Properties predicted by machine learning for possibly hypothetical materials (not simulated directly):

[ML-DFT-r2SCAN] AgSON (001) (space group Pnnm, no. 58): ionisation energy = 5.54 eV
[ML-HSE06+SOC] AlSb/In0.375Ga0.625As0.125Sb0.875 interface, strained to In0.25Al0.75Sb (001) (remark: this method failed a lab check): band offset CBM(In0.375Ga0.625As0.125Sb0.875) − CBM(AlSb) = -0.85 eV
[ML-DFT-r2SCAN] calcium hexafluorotitanate (CaTiF6) (space group R-3, no. 148): valence-band hole effective mass = 14.4 m_0
[ML-DFT-r2SCAN] Ca9In10Ge12O48 (space group F222): valence-band hole effective mass = 8.7 m_0
[ML-HSE06+SOC] AlN/In0.3125Al0.5625Ga0.125N on Al0.0625Ga0.9375N(0001) (remark: this method failed a lab check): band offset CBM(In0.3125Al0.5625Ga0.125N) − CBM(AlN) = -1.58 eV
[ML-DFT-r2SCAN] K3ScMo3O12 (space group Pca21, no. 29): ΔH_f = -2.47 eV per atom
[ML-r²SCAN+rVV10] trigonal SrMg2Sb2(0001) on trigonal Hf2N2S(01-11) (remark: this method failed a lab check): separation work = 0.87 J m-2
[ML-DFT-r2SCAN] Cu2Sb contact to GaN(10-10): specific interfacial energy = 1.46 J m-2
[ML-DFT-r2SCAN] Sr13LaNb4As3O32 (space group P-1, no. 2): K_0 = 124 GPa
[ML-DFT-r2SCAN] MnMgI4 (001) (space group P21, no. 4): γ_surf = 0.03 J m-2
[ML-r²SCAN with HSE06 band edges] AgAuO2 (space group P21/c, no. 14), Sr_Ag center (remark: further charges may be stable): (+/0) defect level above the top of the valence band = 1.78 eV
[ML-r²SCAN+rVV10] Cr3V2 (space group I4/mmm), (112) surface: γ_surf = 3.04 J m-2